Properties predicted by machine learning (not calculations).

Q: What does ML-DFT (r2SCAN) give for CaGaO2At (I4mm, No. 107)?
A: The mh is 0.65 m_0.

Q: What does ML-DFT (LDA) give for Li3Ba2NbN4 (C2/c, No. 15)?
A: The predicted band-gap energy is 2.39 eV.

Q: What does ML-r2SCAN with HSE06 band edges give for an oxygen atom occupying an antimony lattice site (OSb) in Cs3NaSb2 (C2/c, No. 15) (remark: further charges may be stable)?
A: The charge-state transition level (0/-1) referenced to the VBM is 0.70 eV.

Q: What does ML-hybrid DFT (HSE06) give for Zn2SnAs2I2 (P-4m2, No. 115)?
A: The predicted band-gap energy is 1.21 eV.

Task: estimate the ML-DFT (r2SCAN) result for LaPd3 on AlGaN2(0001).
Answer: energy per unit interface area 1.24 J m⁻²

Task: estimate the ML-HSE06 on a learned potential's paths result for radium vacancy migration in RaSi4O9 (P-6c2, No. 188) (ion charge: 2, path: the easiest).
Answer: migration energy barrier 2.03 eV

Q: What does ML-DFT (r2SCAN) give for SrY2RuO6 (P21/c, No. 14)?
A: The electron band mass is 12.1 m_0.

Task: estimate the ML-r2SCAN+rVV10 result for TaPtS5 (Cmcm, No. 63).
Answer: B0 44.0 GPa

Q: What does ML-DFT (r2SCAN) give for K6MoP4 (P63mc, No. 186)?
A: The static dielectric constant κ is 9.1.

Task: estimate the ML-DFT (r2SCAN) result for AcRbCdF6 (P3m1, No. 156).
Answer: predicted band-gap energy 5.36 eV

Task: estimate the ML-r2SCAN+rVV10 result for TaN(110)/1L-PdSe2.
Answer: unrelaxed work of separation W_sep 4.66 J m⁻²

Task: estimate the ML-r2SCAN+U result for Fr12Sc2Fe4S5O10 (P1) (remark: without LO-TO splitting).
Answer: highest Γ-point phonon frequency 713 cm⁻¹